Output of a DFT surrogate (not first-principles results).

With ML-r2SCAN meta-GGA, we obtain for In9Rh2Th3 in Immm, no. 71 an ε2^inter(3 eV) of 16.0.
With ML-r2SCAN meta-GGA, we obtain for AlGa3 in P4/mbm, no. 127 an ε2^inter(3 eV) of 4.57.
Calculations on V4SnSiC2 in Fm-3m with ML-r2SCAN meta-GGA yield an ε2^inter(3 eV) of 13.9.
Calculations on Sn15Cu48Ru in Fmm2, no. 42 with ML-r2SCAN meta-GGA yield an ε2^inter(3 eV) of 11.1.
With ML-r2SCAN meta-GGA, we obtain for Hf4C2BiTe in P-6m2, no. 187 an ε2^inter(3 eV) of 9.9.
Calculations on trimanganese carbide in Cmcm, no. 63 with ML-r2SCAN meta-GGA yield an ε2^inter(3 eV) of 16.7.
Calculations on AlPd2Sb in P4/mmm, no. 123 with ML-r2SCAN meta-GGA yield an ε2^inter(3 eV) of 11.2.
With ML-r2SCAN+rVV10, we obtain for Mn3As14P3 in P-6m2 an ε2^inter(3 eV) of 21.0.